VY7Si4B (Immm)
functional: ML-DFT (r2SCAN)
reflectance (633 nm): 47.0 %

Ga2Mg2Na2B (I4/mmm)
functional: ML-DFT (r2SCAN)
cohesive energy: 2.47 eV/atom